monoclinic Bi2SrTiO6 (P21/c, No. 14) / ML-HSE / electronic permittivity: 5.26
C4H2CuN2O2 (C2/c) / ML-r²SCAN / electronic permittivity by r2SCAN: 3.67
tetragonal K2NaLa2(AsO4)3 (I41/acd, No. 142) / ML-r²SCAN / electronic permittivity by r2SCAN: 3.07
Nb2Ir2GaSb (I-42d) / ML-r²SCAN / electronic permittivity: 20.0
monoclinic PbTi3O8 (P2/c, No. 13) / ML-HSE / electronic permittivity: 5.71
rhombohedral chromium carbodiimide (Cr2(CN2)3) (R-3c, No. 167) / ML-HSE / electronic permittivity: 5.23
monoclinic Nb3V7Mo2O28 (Cc, No. 9) / ML-HSE / electronic permittivity: 4.83
orthorhombic Pt2TiO6 (Pmn21, No. 31) / ML-HSE06, on the structure from r2SCAN+U / electronic permittivity: 7.73
tetragonal CuInSnS4 (P4322, No. 95) / ML-r2SCAN and r2SCAN+rVV10 / electronic permittivity: 8.5
monoclinic Mg5CdS6 (C2/m, No. 12) / ML-r2SCAN and r2SCAN+rVV10 / electronic permittivity: 5.37
monoclinic InScSiO5 (C2/c, No. 15) / ML-HSE / electronic permittivity: 3.40
Na4V6Co3Si3ClO26 (P21) / ML-HSE / electronic permittivity: 3.23
monoclinic Sr2Co(OH)6 (P21/c, No. 14) / ML-r2SCAN+U and HSE06 / electronic permittivity: 2.91
tetragonal Ca2HgN2 (I4/mmm, No. 139) / ML-HSE / electronic permittivity: 6.10
AcLaF6 (P-3c1) / ML-r²SCAN / electronic permittivity: 2.68
tetragonal CuAl2ThO6 (P4/mmm, No. 123) / ML-r²SCAN / electronic permittivity by r2SCAN: 5.22
tetragonal AgCd2GaTe4 (I-42m, No. 121) / ML-r²SCAN / electronic permittivity by r2SCAN: 8.6
rhombohedral Cs3K3HgF8 (R-3m, No. 166) / ML-HSE / electronic permittivity: 2.07
triclinic Nb4MoO13 (P1, No. 1) / ML-r²SCAN / electronic permittivity: 5.11
trigonal Np2Cu2Ru3C9Cl18 (P-3m1, No. 164) / ML-r²SCAN / electronic permittivity by r2SCAN: 3.80
BaSnSb2S6 (I-42m) / ML-r²SCAN / electronic permittivity by r2SCAN: 6.86
rhombohedral Ca3Mg2As2S2 (R3m, No. 160) / ML-r²SCAN / electronic permittivity: 6.24
tetragonal CaAl2HfO6 (I41/a, No. 88) / ML-r²SCAN / electronic permittivity by r2SCAN: 3.45
GeB2O5 (C2) / ML-r2SCAN+U and HSE06 / electronic permittivity: 2.74
orthorhombic ScBS3 (Pnma, No. 62) / ML-r²SCAN / electronic permittivity by r2SCAN: 5.72
orthorhombic Ti2PoO6 (Pnma, No. 62) / ML-HSE / electronic permittivity: 5.95
triclinic Sc3Ti2Al3GeO15 (P-1, No. 2) / ML-r²SCAN / electronic permittivity: 4.37
tetragonal GeCu2F8 (I422, No. 97) / ML-HSE / electronic permittivity: 2.26
orthorhombic SiMoO4 (Cmcm, No. 63) / ML-HSE / electronic permittivity: 4.41
MgSO4·5H2O (P-1) / ML-r²SCAN / electronic permittivity: 2.25
orthorhombic Ac3Si6N11 (Pmmn, No. 59) / ML-r²SCAN / electronic permittivity by r2SCAN: 5.06
Pr3NbBr4Cl2O4 (I-4m2) / ML-r²SCAN / electronic permittivity by r2SCAN: 3.99